Predictions of a model fitted to DFT (not calculations):

AlGa3N4SiTi3 (P3m1) | ML-r2SCAN, quasi-harmonic to first order | direction-averaged linear expansion coefficient α_L(300 K) computed with the r2SCAN functional: 9.8 ppm/°C
Au3Ge (P63/mmc) | ML-r2SCAN | orientation-averaged linear expansion coefficient α(300 K): 20.7 ppm/°C